Estimates from a network trained on simulations for real and hypothetical materials (not first-principles results):

Within ML-r2SCAN, quasi-harmonic to first order, HfMg2TiN2O11 (space group No. 15) is found to have a mean linear thermal expansion coefficient at 300 K from r2SCAN of 10 ppm/K.
Within ML-r2SCAN with HSE06 band edges, an osmium diboride/SiGe(001) Schottky contact (remark: this method failed a lab check) is found to have an n-SBH of 0.7 eV.
A neutral vacancy on the Cu sublattice in La6Cu3Pt (space group No. 146) (under copper-rich conditions) was studied in ML-r²SCAN, where its E_f equals 0.5 eV.
Within ML-RPBE, a (102)-oriented PdFeAg2 surface (space group No. 123) is found to have a RPBE-calculated hydrogen adsorption energy ΔE_H* of -0.2 eV.